Estimates for ideal, clean interfaces

Mg(0001) on a C54-type TiSi2(111) substrate / surrogate r²SCAN+rVV10 (remark: this method has passed no lab check, and failed one on pairs that react) / work of separation: 1.45 J/m²